Within ML-HSE06, on the structure from r2SCAN, BaO (space group Fm-3m, no. 225) is found to have an electronic permittivity in HSE06 of 3.74.